Surrogate-model predictions

TiSi2-type RuAl2(111) on an antifluorite Mg2Si(110) substrate by surrogate r2SCAN+rVV10 → work of separation 1.8 J m⁻²